Compound & Space group & Case & Method & Result \\
\hline
Nb₃Th & Imm2, orthorhombic & - & ML-DFT (r2SCAN) & plasma energy 5.29 eV \\
SrZn₃GaSb₃O₁₀ & P2₁2₁2₁, orthorhombic & at a temperature of 300 K & ML-DFT (r2SCAN) & phonon thermal conductivity of the isotopically pure crystal 1.33 W m⁻¹ K⁻¹ \\